# Output of a DFT surrogate for materials that may not exist

With ML-r2SCAN+rVV10, we obtain for the Fm-3m Pt (100)/Cmce Ba5Sb4 (100) interface (remark: this method failed a lab check) a work of separation (WoS) of 2.85 J/m2.

Calculations on C2/m Ga2O3 (100) on top of I4/mmm Zn4P2O (001) with ML-r2SCAN+rVV10 with HSE06 band edges yield a barrier height for holes going from Ga2O3 to Zn4P2O of -3.43 eV.

Calculations on Ca2Ba15O2 [Cmce] with ML-r2SCAN yield an estimated energy gap of 0.00 eV.

With ML-r2SCAN+U, we obtain for SrCuFeO3 [Pbcm] an effective mass (holes) of 6.2 m_e.

Calculations on 1L-MoSe2 with an a-Ga0.9Dy0.1O1.5 overlayer with ML-r2SCAN with hybrid band edges (remark: a learned potential made the glass; this method failed a lab check; 4f levels left out) yield a conduction-edge offset (Ga0.9Dy0.1O1.5 relative to MoSe2) of 0.10 eV.

With ML-r2SCAN+rVV10, we obtain for non-crystalline 50.6HfO2-23.5Al2O3-25.9TiO2 (mol%) (remark: a learned potential made the glass) a ΔEf of -3.47 eV per atom.

Calculations on hexagonal BInSe [P-6m2] with ML-r2SCAN yield a shear modulus of elasticity of 22.6 GPa.

Calculations on a neutral sulfur vacancy in hexagonal CaNb3S6 [P6322] (S-rich limit) with ML-r2SCAN yield an E_form of 3.74 eV.

Calculations on trigonal HgMgSe6Zr2 [P-3c1] with ML-r2SCAN+rVV10 yield an estimated energy gap of 0.77 eV.

Calculations on rhombohedral F9GeTl2V [R-3] with ML-r2SCAN yield an electron band mass of 33 m_e.

With ML-r2SCAN+U, we obtain for Sr2MoGe2O7 [P-421m] an effective mass (holes) of 7.5 m_e.

Calculations on a NbAl3/SiGe (001) Schottky junction with ML-r2SCAN with HSE06 band edges (remark: this method failed a lab check) yield an Ec − EF at the interface of 0.55 eV.

Calculations on La0.5Y0.5Sc0.75Lu0.25O3/KTaO3 on LaAlO3(001) with an ML model of a dielectric-dependent hybrid+SOC (remark: this method failed a lab check) yield a barrier height for electrons going from La0.5Y0.5Sc0.75Lu0.25O3 to KTaO3 of -2.87 eV.

Calculations on Ge with an a-La0.7P0.3O1.8 overlayer with ML-r2SCAN with hybrid band edges (remark: a learned potential made the glass; this method failed a lab check) yield a conduction-edge offset (La0.7P0.3O1.8 relative to Ge) of 3.48 eV.

With ML-r2SCAN+rVV10, we obtain for orthorhombic InSbSe3 [Cmc21] an effective mass (holes) of 0.56 m_e.

With ML-r2SCAN, we obtain for orthorhombic In2Mg3Y [Cmmm] a compression modulus of 51.8 GPa.

With ML-r2SCAN+rVV10, we obtain for non-crystalline Ge24As42Se34 (remark: a learned potential made the glass) a material density of 4.60 g/cc.

With ML-r2SCAN, we obtain for Ti3Ir2Pd [P4/mmm] an unscreened plasma frequency of 4.33 eV.

With ML-r2SCAN+rVV10, we obtain for monoclinic Br6KRb3Tl2 [C2/m] an effective mass (holes) of 5.1 m_e.

With ML-r2SCAN, we obtain for Zr4Fe2IrN3 [Pmm2] (remark: without LO-TO splitting) a highest-frequency Γ mode without LO–TO splitting of 570 1/cm.

Calculations on a tin vacancy in rhombohedral As2Se4Sn [R-3m] (at the allowed chemical potentials that minimize its formation energy) with ML-r2SCAN with HSE06 band edges (remark: further charges may be stable) yield a defect formation energy at mid-gap of -0.62 eV.

Calculations on amorphous Al48Si33Ti19 oxide with ML-r2SCAN with HSE06's shift (remark: a learned potential made the glass; this method failed a lab check) yield an estimated Tauc bandgap Eg of 4.45 eV.

With ML-r2SCAN+U, we obtain for tetragonal Cr3Mg2N2O15V2 [P4/mmm] a shear modulus of elasticity of 41.8 GPa.

With ML-r2SCAN+rVV10, we obtain for the Cu (111)/1L-ZrSe2 contact an unrelaxed W_sep of 1.04 J/m2.

With ML-r2SCAN with HSE06 band edges, we obtain for Mn on Mg's site in MgGa2SiAs4 [I-42m] (in the growth that favours it most) (remark: further charges may be stable) a defect formation energy at mid-gap of 0.03 eV.

Calculations on monoclinic Bi2NaO8Ti2Tl [P21] with ML-r2SCAN+rVV10 yield an effective mass (holes) of 1.74 m_e.

With ML-r2SCAN+rVV10, we obtain for non-crystalline 90HfO2-10SiO2 (mol%) (remark: a learned potential made the glass) a material density of 8.81 g/cc.

With ML-r2SCAN+rVV10, we obtain for the (2 1 0) face of orthorhombic dibarium germanate [Pnma] a γ_surf of 0.90 J/m2.

Calculations on triclinic HfRh2Sb2Ti [P1] with ML-r2SCAN yield a static dielectric constant of 24.5.

With ML-r2SCAN+rVV10, we obtain for tetragonal AlBeSe4Zn2 [I-42m] a κL (avg., isotopically pure, 300 K, r2SCAN-BTE) of 12.7 W/m·K.

Calculations on monoclinic Cu2NiO4 [C2/c] with ML-HSE06 yield an ε_inf of 8.7.

Calculations on Fm-3m PbS (100) on top of C2/c Y2SiO5 (20-1) with ML-r2SCAN+rVV10 with HSE06 band edges yield a barrier height for holes going from PbS to Y2SiO5 of 3.17 eV.